# Approximate values from a learned model for known or invented materials

[ML-r2SCAN meta-GGA] Cr3O in P6222, No. 180, (10-13) face: surface energy = 1.59 J/m^2
[ML-r2SCAN meta-GGA] Ge2Hf2RhZn in P21/m, No. 11: plasma frequency ωp = 2.82 eV
[ML-r²SCAN with hybrid band edges] amorphous Ta0.6Zr0.4O2.3/monolayer WSe2 (remark: a learned potential made the glass; this method failed a lab check): conduction band offset (Ta0.6Zr0.4O2.3 relative to WSe2) = 0.51 eV
[ML-r²SCAN with HSE06 band edges] In2O4Sr in P21, No. 4, Li(Sr) defect (remark: further charges may be stable): E(0/-) - E_VBM = 1.06 eV
[ML-r²SCAN, quasi-harmonic to first order] O10Sr7Y2 in R-3m, No. 166: r²SCAN orientation-averaged coefficient of linear thermal expansion at 300 K = 11.7 ppm/K
[ML-r²SCAN with HSE06 band edges] GeMg2O4 in Imma, No. 74, H(i) defect, growth conditions most conducive to defect formation (remark: further charges may be stable): energy of defect formation with the Fermi level at the gap centre = 0.52 eV
[ML-r²SCAN+rVV10] Ba6Ca4O25W5 in Pnma, No. 62: bulk modulus = 112 GPa
[ML-r2SCAN meta-GGA] film of crystalline TaZrC2 on amorphous Al2O3, interfacial oxygen 4.5 nm⁻² (remark: a learned potential made the glass): unrelaxed Wad = 2.50 J/m^2
[ML-HSE06 hybrid DFT] amorphous Ga8Ge14Sb21Se57 (at.%) (remark: a learned potential made the glass): estimated electronic gap not counting tail states = 1.99 eV
[ML-HSE06+SOC] InxAl1−xP (x = 0.8125)/In0.25Al0.6875Ga0.0625As heterojunction, pseudomorphic on GaAs(001) (remark: this method failed a lab check): barrier height for electrons going from In0.8125Al0.1875P to In0.25Al0.6875Ga0.0625As = 0.13 eV
[ML-r2SCAN meta-GGA] Au2Ho2Mg in P4/mbm, No. 127, (201) face: electron work function = 3.47 eV
[ML-r2SCAN meta-GGA] CuNb2P in P21/m, No. 11, (001) face: electron work function = 4.01 eV